Estimates from a network trained on simulations for possibly hypothetical materials (not simulated directly):

Task: estimate the ML-r2SCAN result for LiY3Ga2CuAu7 (P4/mmm).
Answer: K0 101 GPa

Q: What does ML-r2SCAN give for a-La0.68Ba0.32Ox (remark: a learned potential made the glass)?
A: The static dielectric constant is 22.1.